{"formula": "cubic GaMnNiRu", "sg": "F-43m", "case": "neutral Ga-site vacancy, Ga-rich limit", "xc": "ML-r2SCAN", "E_form [eV]": 3.11}
{"formula": "orthorhombic BaRh2Zn3", "sg": "Cmcm", "case": "neutral Zn-site vacancy, Zn-rich limit", "xc": "ML-r2SCAN", "E_form [eV]": 1.58}
{"formula": "orthorhombic GeO5Ru2", "sg": "Pmn21", "case": "neutral O-site vacancy, O-rich limit", "xc": "ML-r2SCAN", "E_form [eV]": 3.62}
{"formula": "hexagonal LiNa2P", "sg": "P63/mmc", "case": "neutral Li-site vacancy, Li-rich limit", "xc": "ML-r2SCAN", "E_form [eV]": 1.87}
{"formula": "tetragonal Np4PuS10", "sg": "I4/m", "case": "neutral S-site vacancy, S-rich limit", "xc": "ML-r2SCAN", "E_form [eV]": 1.92}
{"formula": "TiTaC2", "sg": "P42/mmc", "case": "neutral Ti vacancy, Ti-rich", "xc": "ML-r2SCAN", "E_form [eV]": 5.87}
{"formula": "orthorhombic LiSe3Sn2", "sg": "Immm", "case": "neutral Se-site vacancy, Se-rich limit", "xc": "ML-r2SCAN", "E_form [eV]": 1.30}
{"formula": "triclinic C22H24N4O8", "sg": "P-1", "case": "neutral C-site vacancy, C-rich limit", "xc": "ML-r2SCAN", "E_form [eV]": 0.34}
{"formula": "wurtzite-stannite Cu2MgSe4Si", "case": "neutral Si-site vacancy, Si-rich limit", "xc": "ML-r2SCAN", "E_form [eV]": 3.35}
{"formula": "Ba5AgP3", "sg": "P63/mcm", "case": "neutral Ba vacancy, Ba-rich", "xc": "ML-r2SCAN", "E_form [eV]": 1.91}
{"formula": "tetragonal As2CdGe", "sg": "I-42d", "case": "neutral As-site vacancy, As-rich limit", "xc": "ML-r2SCAN", "E_form [eV]": 1.94}
{"formula": "tetragonal Ga12In10Ni8Pd5Y15", "sg": "P4/mmm", "case": "neutral Ga-site vacancy, Ga-rich limit", "xc": "ML-r2SCAN", "E_form [eV]": 2.03}
{"formula": "tetragonal Ag6GeY4Zn", "sg": "I4mm", "case": "neutral Y-site vacancy, Y-rich limit", "xc": "ML-r2SCAN", "E_form [eV]": 2.21}
{"formula": "monoclinic La2O12Re4Sr", "sg": "Pm", "case": "neutral O-site vacancy, O-rich limit", "xc": "ML-r2SCAN", "E_form [eV]": 4.35}
{"formula": "AgAlTe2", "sg": "I-42d", "case": "neutral Ag vacancy, Ag-rich", "xc": "ML-r2SCAN", "E_form [eV]": 0.57}
{"formula": "rhombohedral Ag2O6SeZr", "sg": "R3", "case": "neutral O-site vacancy, O-rich limit", "xc": "ML-r2SCAN", "E_form [eV]": 1.59}
{"formula": "orthorhombic ordered Hf0.5Zr1.5Ni", "sg": "Fmm2", "case": "neutral Ni-site vacancy, Ni-rich limit", "xc": "ML-r2SCAN", "E_form [eV]": 1.86}
{"formula": "SrTi2Nb2Al6", "sg": "P4/mmm", "case": "neutral Al vacancy, Al-rich", "xc": "ML-r2SCAN+U", "E_form [eV]": 2.33}
{"formula": "B3AlN4", "sg": "P-4m2", "case": "neutral N vacancy, N-rich", "xc": "ML-r2SCAN", "E_form [eV]": 5.90}
{"formula": "monoclinic In7OS12Tb3Te", "sg": "P21", "case": "neutral Te-site vacancy, Te-rich limit", "xc": "ML-r2SCAN+rVV10", "E_form [eV]": 1.35}
{"formula": "rhombohedral Ag10Al8Ba5CuGe3", "sg": "R-3m", "case": "neutral Ge-site vacancy, Ge-rich limit", "xc": "ML-r2SCAN", "E_form [eV]": 1.44}
{"formula": "tetragonal O16V13", "sg": "I-42m", "case": "neutral O-site vacancy, O-rich limit", "xc": "ML-r2SCAN+U", "E_form [eV]": 5.49}
{"formula": "cubic C6V23", "sg": "Fm-3m", "case": "neutral vanadium-site vacancy, V-rich limit", "xc": "ML-r2SCAN", "E_form [eV]": 1.89}
{"formula": "tetragonal Ba2O4Sn", "sg": "I4/mmm", "case": "neutral Sn-site vacancy, Sn-rich limit", "xc": "ML-r2SCAN", "E_form [eV]": 10.18}
{"formula": "orthorhombic BaGeS9Si2Ti", "sg": "Ama2", "case": "neutral S-site vacancy, S-rich limit", "xc": "ML-r2SCAN", "E_form [eV]": 1.28}
{"formula": "monoclinic GaNSc2", "sg": "C2/c", "case": "neutral Ga-site vacancy, Ga-rich limit", "xc": "ML-r2SCAN", "E_form [eV]": 2.03}
{"formula": "cubic AsRhS", "sg": "P213", "case": "neutral S-site vacancy, S-rich limit", "xc": "ML-r2SCAN+rVV10", "E_form [eV]": 3.76}
{"formula": "monoclinic C4H10N10O8P2Zn3", "sg": "C2/c", "case": "neutral P-site vacancy, P-rich limit", "xc": "ML-r2SCAN+rVV10", "E_form [eV]": 8.96}
{"formula": "orthorhombic CuLiS3U", "sg": "Cmcm", "case": "neutral S-site vacancy, S-rich limit", "xc": "ML-r2SCAN+rVV10", "E_form [eV]": 3.64}
{"formula": "trigonal Ir2O6Sr", "sg": "P-31m", "case": "neutral O-site vacancy, O-rich limit", "xc": "ML-r2SCAN", "E_form [eV]": 2.98}
{"formula": "rhombohedral Al3Se6Y", "sg": "R3", "case": "neutral Se-site vacancy, Se-rich limit", "xc": "ML-r2SCAN+rVV10", "E_form [eV]": 3.12}
{"formula": "hexagonal GePdSc", "sg": "P-62m", "case": "neutral Sc-site vacancy, Sc-rich limit", "xc": "ML-r2SCAN", "E_form [eV]": 3.51}